Values estimated by a neural network for known or invented materials (not simulated directly).

## trigonal Cs₃Sc(PO₄)₂ (P-3m1, #164), at 300 K
ML-r²SCAN results
percent of heat-carrying phonon scattering due to four-phonon processes: 20.7

## tetragonal BaMn₂P₂ (I4/mmm, #139), at 300 K
ML-r2SCAN+rVV10 results
percent of heat-carrying phonon scattering due to four-phonon processes: 10.9

## orthorhombic B₂CuO₂Te (I222, #23), at 300 K
ML-r²SCAN results
percent of heat-carrying phonon scattering due to four-phonon processes: 17.7

## C8H16N4O5 (P21), at 300 K
ML-r²SCAN results
percent of heat-carrying phonon scattering due to four-phonon processes: 23.3

## NbMgRhO4 (Imma), at 300 K
ML-r²SCAN results
percent of heat-carrying phonon scattering due to four-phonon processes: 4.42

## trigonal InScTeO₆ (P-31c, #163), at 300 K
ML-r²SCAN results
percent of heat-carrying phonon scattering due to four-phonon processes: 3.30

## trigonal Cu₄Nb₂O₉ (P-3c1, #165), at 300 K
ML-r2SCAN+U results
percent of heat-carrying phonon scattering due to four-phonon processes: 14.8

## Sr3(AsO4)2 (R-3m), at 300 K
ML-r²SCAN results
percent of heat-carrying phonon scattering due to four-phonon processes: 30.6

## rhombohedral PdTi₄(PO₄)₆ (R-3, #148), at 300 K
ML-r2SCAN+U results
percent of heat-carrying phonon scattering due to four-phonon processes: 24.6

## monoclinic CaAu₂(TeO₄)₄ (C2/m, #12), at 300 K
ML-r²SCAN results
percent of heat-carrying phonon scattering due to four-phonon processes: 6.4

## thiospinel CuFeCr₄S₈, at 300 K
ML-r²SCAN results
percent of heat-carrying phonon scattering due to four-phonon processes: 5.26

## monoclinic HgS₃ (P2₁/m, #11), at 300 K
ML-r2SCAN+rVV10 results
percent of heat-carrying phonon scattering due to four-phonon processes: 24.6